| Formula | Symmetry | Case | Functional | Remark | Result |
|---|---|---|---|---|---|
| Cu2MgGeSe4 | I-42m | Ge vacancy, in the growth that favours it most | ML-r2SCAN+rVV10 with HSE06 band edges | further charges may be stable | formation energy in the +2 charge state with the Fermi level at the valence band maximum 2.6 eV |
| NbCrPt2 intermetallic | P4/mmm | - | ML-r2SCAN | - | spin polarisation of the current -31 % |